# A fitted model's guesses for real and hypothetical materials

CrCO3 (Amm2, #38)
functional: ML-r2SCAN+rVV10
dE_g/dP: -37 meV/GPa

perovskite calcium hafnium sulfide
functional: ML-r2SCAN
dE_g/dP: -22 meV/GPa

MgInAlF6 (magnesium indium aluminum fluoride) (P312, #149)
functional: ML-r2SCAN
dE_g/dP: -109 meV/GPa

MoTeO6 (R-3)
functional: ML-r2SCAN
dE_g/dP: 38 meV/GPa

HgFeS4P4O4 (I-4, #82)
functional: ML-r2SCAN
dE_g/dP: -33 meV/GPa

Ba2EuBr7 (barium europium bromide) (P21/c, #14)
functional: ML-r2SCAN+rVV10
dE_g/dP: -8 meV/GPa

Cu3EuPb2Mg2O8 (P4/mmm, #123)
functional: ML-r2SCAN
dE_g/dP: 5 meV/GPa

AgCuIn2Se4 (I-42m)
functional: ML-r2SCAN+rVV10
dE_g/dP: 36 meV/GPa

Y4NiCr3O12 (P-1)
functional: ML-r2SCAN+U
dE_g/dP: -7 meV/GPa

CrTaO4 (P1)
functional: ML-r2SCAN+U
dE_g/dP: -9 meV/GPa

ReCO4N3H6 (P-1)
functional: ML-r2SCAN+rVV10
dE_g/dP: -105 meV/GPa

AlSiBiPSe6 (R-3)
functional: ML-r2SCAN+rVV10
dE_g/dP: -116 meV/GPa

SnCO3 (Pnma)
functional: ML-r2SCAN+rVV10
dE_g/dP: -103 meV/GPa

Zn5ScO12 (P-1)
functional: ML-r2SCAN+U+rVV10
dE_g/dP: -1 meV/GPa

dibasic lead sulfate (P21/m, #11)
functional: ML-r2SCAN+rVV10
dE_g/dP: -42 meV/GPa

LiBa2GaS4 (P21/m)
functional: ML-r2SCAN+rVV10
dE_g/dP: -64 meV/GPa

LaSi4O8 (C2/m)
functional: ML-r2SCAN+U
dE_g/dP: 17 meV/GPa

Sn8H8CdN4S2 (C2/c, #15)
functional: ML-r2SCAN+rVV10
dE_g/dP: -143 meV/GPa

CsRbTiCl6 (cesium rubidium titanium chloride) (P-1, #2)
functional: ML-r2SCAN+rVV10
dE_g/dP: -23 meV/GPa

Ba2MgN2 (barium magnesium nitride) (Ibam, #72)
functional: ML-r2SCAN
dE_g/dP: -23 meV/GPa

Ca2FeF7 (P21/c)
functional: ML-r2SCAN+U
dE_g/dP: -1 meV/GPa